These calculated values have been blurred a little, so none is exact.

The entry for W on Hf's site next to Zr on Hf's site in monoclinic HfO2 (P21/c) (remark: some electrons of W_Hf–Zr_Hf(-3) may be the host's own) records the approximate r²SCAN transition level above valence band (-1/-3) as 4.6 eV.
The approximate PBE0 number for the transition level above valence band (+3/+2) of N on O's site next to Sc on Hf's site in HfZrO4 (Pc, an ordered alloy) is about 2.23 eV.
For a C-on-Si substitution adjacent to a Mg-on-Si substitution in β-Si₃N₄ (P6₃/m, hexagonal) (remark: some electrons of C_Si–Mg_Si(-4) may be the host's own; C_Si–Mg_Si(-4) may not be converged), approximate PBE0 gives the transition level above valence band (-2/-4) as 5.50 eV.
With approximate r²SCAN, the transition level above valence band (0/-1) for Si on the Hf site in hafnon (HfSiO₄) is about 3.82 eV.
At the approximate PBE0 level, the transition level above valence band (+2/+1) for a Ti-on-Ga substitution adjacent to a Zr-on-Ga substitution in monoclinic Ga₂O₃ is 3.46 eV.
For reference, the approximate PBE0 transition level above valence band (+1/0) for Sc on Hf's site next to Ta on Hf's site in monoclinic HfO2 (P21/c) is about 0.7 eV.
This section concerns a Sr-on-Hf substitution adjacent to a W-on-Hf substitution in ordered Hf₀.₅Zr₀.₅O₂ (Pc, monoclinic, ordered alloy), whose transition level above valence band (-1/-2) in approximate HSE06 is 3.82 eV.
The approximate r²SCAN result for the transition level above valence band (+1/-1) of an Al-on-Y substitution adjacent to an interstitial H atom in C-type Y₂O₃ is 3.99 eV.
Result for Hf on Si's site next to P on Si's site in beta-Si3N4 (P63/m) (remark: some electrons of Hf_Si–P_Si(-5) may be the host's own; Hf_Si–P_Si(-5) may not be converged), approximate PBE0 level, transition level above valence band (-3/-5): about 5.5 eV.
Checked the approximate PBE0 transition level above valence band (+1/0) for a La-on-Hf substitution adjacent to a Zr-on-Hf substitution in m-HfO₂ and got about 0.55 eV.
For a missing O atom adjacent to an interstitial H atom in zircon-type HfSiO₄ (remark: the atom fills the vacancy), the transition level above valence band (+1/-1) at the approximate PBE0 level of theory is about 5.73 eV.
According to approximate HSE06, the transition level above valence band (0/-1) for an Al-on-Si substitution adjacent to a B-on-Si substitution in zircon-type HfSiO₄ (remark: Al_Si–B_Si can rearrange into a lower defect) equals about 0.94 eV.
